Estimated by a model fitted to DFT

orthorhombic Ni2Si (100)/cubic RbCl (100) stack | ML-predicted r²SCAN+rVV10 (remark: this method failed a lab check: work of separation) | separation work: 0.59 J/m^2
4H-CdBr2 (0001) [4H polytype]/cubic InP (111)B stack | ML-predicted r²SCAN+rVV10 | separation work: 0.2 J/m^2
orthorhombic PdF4 (100)/hexagonal AgCoO2 (0001) stack | ML-predicted r²SCAN+rVV10 | separation work: 2.64 J/m^2
γ-Ni (110)/monoclinic LaTaO4 (100) stack | ML-predicted r²SCAN+rVV10 (remark: this method failed a lab check: work of separation) | separation work: 1.16 J/m^2
MAX-phase V2GaC (0001)/cubic ScB12 (111) stack | ML-predicted r²SCAN+rVV10 | separation work: 7.8 J/m^2
Fm-3m SnF3(100) on Immm RbO(001) | ML-predicted r²SCAN+rVV10 | separation work: 0.27 J/m^2
fcc Cu (111)/hexagonal SrIn2P2 (0001) stack | ML-predicted r²SCAN+rVV10 (remark: this method failed a lab check: work of separation) | separation work: 2.3 J/m^2
bcc Cr (110)/hexagonal Dy (10-10) stack | ML-predicted r²SCAN+rVV10 | separation work: 2.86 J/m^2
C49 ZrSi2 (021)/face-centered cubic Al (110) stack | ML-predicted r²SCAN+rVV10 | separation work: 2.08 J/m^2
orthorhombic Hf3AlN (001)/hexagonal Pm (0001) stack | ML-predicted r²SCAN+rVV10 | separation work: 2.59 J/m^2
L12 ScRh3 (110)/cubic AlP (110) stack | ML-predicted r²SCAN+rVV10 (remark: this method failed a lab check: work of separation) | separation work: 3.44 J/m^2
cubic LaMg (100)/pyrite-type PtAs2 (100) stack | ML-predicted r²SCAN+rVV10 (remark: this method failed a lab check: work of separation) | separation work: 2.66 J/m^2
Cr(110) on InTaO4(010) (wolframite structure) | ML-predicted r²SCAN+rVV10 (remark: this method failed a lab check: a work of adhesion's change between two substrates) | ideal work of separation (W_sep): 2.36 J/m^2
Pbam Y4C5(010) on P63/mmc PdTe(10-10) | ML-predicted r²SCAN+rVV10 | separation work: 1.94 J/m^2
tetragonal Zr2Si (211)/bct In (101) stack | ML-predicted r²SCAN+rVV10 | separation work: 2.25 J/m^2
L12 ScRh3 (110)/α-V3S (110) stack | ML-predicted r²SCAN+rVV10 | separation work: 4.04 J/m^2
I-42d ZnGeAs2(100) on Fm-3m AgCl(110) | ML-predicted r²SCAN+rVV10 | separation work: 0.76 J/m^2
B3 AlSb (110)/orthorhombic Cu3AsS4 (010) stack | ML-predicted r²SCAN+rVV10 | separation work: 0.9 J/m^2
face-centered cubic Al (111)/tetragonal TaAs (103) stack | ML-predicted r²SCAN+rVV10 | separation work: 1.57 J/m^2
cubic GeTe (100)/tetragonal SnF4 (001) stack | ML-predicted r²SCAN+rVV10 | separation work: 0.38 J/m^2
body-centered cubic V (110)/rhombohedral Sb2TeSe2 (0001) stack | ML-predicted r²SCAN+rVV10 (remark: this method failed a lab check: work of separation) | separation work: 2.28 J/m^2
Sr (001)/B-terminated ScB2 (11−21) | ML-predicted r²SCAN+rVV10 (remark: this method has passed no lab check, and failed one on pairs that react) | ideal work of separation (W_sep): 2.3 J/m^2
tetragonal Cu2ZnGeS4 (110)/cubic Cs2GeF6 (110) stack | ML-predicted r²SCAN+rVV10 | separation work: 0.21 J/m^2
3C-Ag (100)/orthorhombic NiGe (001) stack | ML-predicted r²SCAN+rVV10 | separation work: 2.06 J/m^2